Estimated by a model fitted to DFT

- rock-salt magnesium monoxide, (As_Mg–I_O) defect complex: surrogate HSE06 pair binding energy (Fermi level at the valence band maximum, energy released on pairing) -1.21 eV
- 4H-SiC (space group P63mc), vacancy of Si next to interstitial Ni: estimated HSE06 pair binding energy (V_Si[2-] + Niᵢ[0] ⇌ (V_Si-Niᵢ)[2-], energy released on pairing) 3.18 eV
- w-aluminium nitride, (Ni_Al–Niᵢ) defect complex: estimated HSE06 pair binding energy (Ni_Al[0] + Niᵢ[+] ⇌ (Ni_Al-Niᵢ)[+], energy released on pairing) 1.46 eV
- zircon-type hafnium(IV) silicate, (Be_Hf–Se_O) defect complex: estimated HSE06 (remark: shallow levels aren't counted) (2+/+) double donor level above the valence band 1.72 eV
- baddeleyite-type hafnium dioxide, (Sn_Hf–Crᵢ) defect complex: estimated HSE06 pair binding energy (neutral defects, energy released on pairing) 0.34 eV
- zinc-blende GaAs (space group F-43m), Nb on Ga's site next to O on As's site: ML-estimated HSE06 (remark: shallow levels aren't counted) (+/-) transition level above the valence band 0.97 eV
- β-Ga2O3 (space group C2/m), C on Ga's site next to Mg on Ga's site: estimated HSE06 pair binding energy (Fermi level at the host's own trapped hole's level, energy released on pairing) 0.57 eV
- diamond-cubic Ge (space group Fd-3m), In on Ge's site next to interstitial Cu: ML-estimated HSE06 pair binding energy (neutral defects, energy released on pairing) 1.12 eV
- C54 titanium disilicide, V_Si-mediated Te_Si diffusion: ML-r2SCAN migration barrier 1.15 eV
- low quartz (silicon(IV) oxide), (Cuᵢ–Liᵢ) defect complex: ML-predicted HSE06 pair binding energy (Cuᵢ[2+] + Liᵢ[+] ⇌ (Cuᵢ-Liᵢ)[3+], energy released on pairing) -1.48 eV
- alpha-aluminium oxide, (Cl_O–Cᵢ) defect complex: ML-HSE06 (remark: shallow levels aren't counted) (5+/3+) transition level above the valence band 1.72 eV
- wurtzite gallium mononitride, (Sn_Ga–Ti_Ga) defect complex: ML-HSE06 (remark: shallow levels aren't counted) (2+/+) double donor level above the valence band 2.39 eV
- indium gallium zinc oxide (InGaZnO₄) (space group P2/m), (Al_Zn–Kᵢ) defect complex, ordered alloy structure: surrogate HSE06 pair binding energy (Fermi level in the middle of the gap, energy released on pairing) -0.37 eV
- h-BN (space group P63/mmc), Hf on B's site next to a vacancy of N: surrogate HSE06 pair binding energy (Hf_B[-] + V_N[-] ⇌ (Hf_B-V_N)[2-], energy released on pairing) 3.7 eV
- hafnium zirconate (HfZrO₄) (space group Pc), (Ga_Zr–In_Hf) defect complex, ordered alloy structure: ML-estimated HSE06 pair binding energy (Ga_Zr[3-] + In_Hf[-] ⇌ (Ga_Zr-In_Hf)[4-], energy released on pairing) -0.21 eV
- fcc platinum, Fᵢ migration: ML-r2SCAN migration barrier 0.97 eV
- beta-trisilicon tetranitride, (Li_Si–Kᵢ) defect complex: ML-HSE06 pair binding energy (Li_Si[0] + Kᵢ[+] ⇌ (Li_Si-Kᵢ)[+], energy released on pairing) 1.11 eV
- monoclinic zirconium oxide, Iᵢ migration, q=+1: ML-HSE06 migration barrier 1.86 eV
- 2H-WSe2 (space group P63/mmc), Ba on W's site next to Mo on W's site: ML-HSE06 pair binding energy (Ba_W[+] + Mo_W[0] ⇌ (Ba_W-Mo_W)[+], energy released on pairing) 0.09 eV
- C (space group Fd-3m), Zr migration by the vacancy mechanism, diamond-cubic, on C's site, paired with a vacancy of C, charge -2: estimated HSE06 migration barrier 9.29 eV
- cubic yttrium(III) oxide (space group Ia3̄), (Ca_Y–W_Y) defect complex: surrogate HSE06 pair binding energy (Fermi level at the conduction band minimum, energy released on pairing) -0.39 eV
- cubic Sc2O3 (space group Ia-3), Te on O's site next to interstitial Be: ML-HSE06 (remark: shallow levels aren't counted) (4+/2+) transition level above the valence band 1.39 eV
- tungstenite (tungsten(IV) sulfide) (space group P6₃/mmc), (F_S–Fe_W) defect complex: ML-HSE06 (remark: shallow levels aren't counted) (+/-) transition level below the conduction band 1.22 eV
- GaP (space group F-43m), O migration by the interstitial mechanism, zinc-blende, charge -2: ML-HSE06 migration barrier 1.8 eV